Output of a DFT surrogate for real and hypothetical materials (not first-principles results)

Q: What does ML-r2SCAN meta-GGA give for the a-SiO2/a-HfO2 interface with Ti–Po oxide interlayer (cation ratio 75:25) (remark: a learned potential made the glass; this method failed a lab check; the HfO2 is largely crystalline)?
A: The threshold voltage shift ΔV_th is -0.568 V.

Q: What does ML-r2SCAN meta-GGA give for the amorphous SiO2/HfO2 interface with 10.9×10¹⁴ tin atoms per cm² added as an oxide layer (remark: a learned potential made the glass; this method failed a lab check; the HfO2 is largely crystalline)?
A: The threshold voltage shift ΔV_th is -0.016 V.

Q: What does ML-r2SCAN meta-GGA give for the amorphous SiO2/HfO2 interface with 3.6×10¹⁴ germanium atoms per cm² added as an oxide layer (remark: a learned potential made the glass; this method failed a lab check; the HfO2 is largely crystalline)?
A: The threshold voltage shift ΔV_th is -0.060 V.

Task: estimate the ML-r2SCAN meta-GGA result for the a-SiO2/a-HfO2 interface with Ba–Gd oxide interlayer (cation ratio 75:25) (remark: a learned potential made the glass; this method failed a lab check; the HfO2 is largely crystalline).
Answer: threshold voltage shift ΔV_th -1.159 V

Task: estimate the ML-r2SCAN meta-GGA result for amorphous SiO2/HfO2 with an oxide layer of 75% W and 25% Sc (remark: a learned potential made the glass; this method failed a lab check; the HfO2 is largely crystalline).
Answer: threshold voltage shift ΔV_th -0.156 V

Q: What does ML-r2SCAN meta-GGA give for the amorphous SiO2/HfO2 interface with 3.6×10¹⁴ beryllium atoms per cm² added as an oxide layer (remark: a learned potential made the glass; this method failed a lab check; the HfO2 is largely crystalline)?
A: The threshold voltage shift ΔV_th is 0.054 V.

Task: estimate the ML-r2SCAN meta-GGA result for amorphous SiO2/HfO2 with an oxide layer of 75% Po and 25% B (remark: a learned potential made the glass; this method failed a lab check; the HfO2 is largely crystalline).
Answer: threshold voltage shift ΔV_th -0.895 V

Task: estimate the ML-r2SCAN meta-GGA result for the a-SiO2/a-HfO2 interface with Gd–V oxide interlayer (cation ratio 75:25) (remark: a learned potential made the glass; this method failed a lab check; the HfO2 is largely crystalline).
Answer: threshold voltage shift ΔV_th -0.342 V